Machine-learning estimates, not calculations

Task: estimate the surrogate r2SCAN+rVV10 result for Fm-3m Pd(110) on P21/m PbTi3O7(100) (remark: this method failed a lab check: work of separation).
Answer: ideal work of separation (W_sep) 1.14 J m⁻²

Q: What does surrogate r2SCAN+rVV10 give for the ZnGeP₂(101)/KNbO₃(010) interface?
A: The ideal work of separation (W_sep) is 0.72 J m⁻².